{"compound": "La6TaTi3Re2C12", "space_group": "P2/m", "method": "ML-r²SCAN", "lowest bulk plasmon energy [eV]": 13.8}